In place of calculations or measurements, all entries below give a machine-learned model's estimate of what the named method would yield. Some random noise has been added.

System: Sb on Si's site next to interstitial Al in beta-Si3N4 (P63/m); functional: ML-HSE06; binding energy E_b for neutral pair from neutral constituents (positive = bound): about 1.38 eV.
Estimated binding energy (positive if they attract) (between neutral defects) for Hf on Ga's site next to interstitial W in zinc-blende GaSb (F-43m) (ML-HSE06): 1.5 eV.
For the complex formed by an In-on-Y substitution and an interstitial Mn atom in C-type yttrium(III) oxide, we find the ML-HSE06 binding energy (positive if they attract) (between neutral defects) to be 1.2 eV.
The predicted binding energy (positive if they attract) (between neutral defects) for P replacing Te complexed with a S interstitial in cubic ZnTe, using ML-HSE06, is 0.8 eV.
Going by ML-HSE06, the association energy (neutral pair from neutral constituents, > 0 is attractive) for a complex of Ag incorporated on the Ga sublattice and a Na interstitial in GaN should be 3.4 eV.
What does ML-HSE06 give for the pairing energy (positive = bound) for neutral pair from neutral constituents of a vacancy of Cd next to Sb on Cd's site in zinc-blende CdTe (F-43m)? about 1.9 eV.
